Estimated by a model fitted to DFT

- P42/mnm GeO2(110) on Fm-3m Na2Te(110): ML-predicted r2SCAN+rVV10 work of separation W_sep 0.8 J m⁻²
- cubic LaSn3(110)/orthorhombic Ca2SnO4(101) junction: ML-predicted r2SCAN+rVV10 (remark: this method failed a lab check: work of separation) work of separation W_sep 1.3 J m⁻²
- P4/mmm TiAl(101) on R-3m MgB9N(0001): ML-predicted r2SCAN+rVV10 (remark: this method failed a lab check: work of separation) work of separation W_sep 4.2 J m⁻²
- face-centered cubic Pt(111)/cubic CdSe(110) junction: ML-predicted r2SCAN+rVV10 (remark: this method failed a lab check: work of separation) work of separation W_sep 1.7 J m⁻²
- cubic TiIr3(111)/rhombohedral KLaTe2(0001) junction: ML-predicted r2SCAN+rVV10 (remark: this method failed a lab check: work of separation) work of separation W_sep 0.4 J m⁻²
- In(101) in contact with WO2(111) (tugarinovite type): ML-predicted r2SCAN+rVV10 (remark: this method has passed no lab check, and failed one on pairs that react) work of separation W_sep 1 J m⁻²
- face-centered cubic Ac(100)/tetragonal TiH2(112) junction: ML-predicted r2SCAN+rVV10 work of separation W_sep 1.6 J m⁻²
- Fd-3m C(110) on I4/mmm K2HgO2(110): ML-predicted r2SCAN+rVV10 work of separation W_sep 0.4 J m⁻²
- face-centered cubic Pd(110)/thortveitite-type In2Si2O7(010) junction: ML-predicted r2SCAN+rVV10 (remark: this method failed a lab check: work of separation) work of separation W_sep 1.7 J m⁻²
- P4/nmm BaHI(001) on F-43m InSb(100): ML-predicted r2SCAN+rVV10 work of separation W_sep 0.4 J m⁻²
- B2 TmTl(100)/hexagonal ScB2(0001) junction: ML-predicted r2SCAN+rVV10 work of separation W_sep 4.1 J m⁻²
- Fm-3m NaF(100) on Fm-3m NaCl(100): ML-predicted r2SCAN+rVV10 work of separation W_sep 0.3 J m⁻²
- NaCl-type PaAs(100)/rhombohedral Ca2AsI(10-14) junction: ML-predicted r2SCAN+rVV10 (remark: this method failed a lab check: work of separation) work of separation W_sep 0.6 J m⁻²
- wurtzite-kesterite Ag2ZnSiS4(010)/calcium ferrite-type SrIn2O4(101) junction: ML-predicted r2SCAN+rVV10 work of separation W_sep 0.5 J m⁻²
- P4/mmm NbRu(111) on P63mc MoN(10-11): ML-predicted r2SCAN+rVV10 work of separation W_sep 4 J m⁻²
- cubic Ca(111)/cubic CdTe(100) junction: ML-predicted r2SCAN+rVV10 (remark: this method failed a lab check: work of separation) work of separation W_sep 1.5 J m⁻²
- tetragonal Ta5Si3(101)/orthorhombic WTe2(001) junction: ML-predicted r2SCAN+rVV10 work of separation W_sep 1.5 J m⁻²
- Fm-3m NiSi2(111) on Fm-3m PbSe(111): ML-predicted r2SCAN+rVV10 (remark: this method failed a lab check: work of separation) work of separation W_sep 0.6 J m⁻²
- hexagonal Nb2AlC(0001)/monoclinic BiVO4(010) junction: ML-predicted r2SCAN+rVV10 (remark: this method failed a lab check: work of separation) work of separation W_sep 3.4 J m⁻²
- tetragonal SrS2(112)/rhombohedral RbErO2(0001) junction: ML-predicted r2SCAN+rVV10 work of separation W_sep 0.4 J m⁻²
- monoclinic Ta6S(001)/hexagonal Nb4AlC3(0001) junction: ML-predicted r2SCAN+rVV10 work of separation W_sep 4.2 J m⁻²
- L12-ordered CuAu3(111)/fcc Cu(110) junction: ML-predicted r2SCAN+rVV10 work of separation W_sep 3 J m⁻²
- tetragonal V3B2(110)/orthorhombic ZnSb(010) junction: ML-predicted r2SCAN+rVV10 (remark: this method failed a lab check: work of separation) work of separation W_sep 3.1 J m⁻²
- R-3m MgAl2Se4(0001) on R3m InSe(0001): ML-predicted r2SCAN+rVV10 work of separation W_sep 0.3 J m⁻²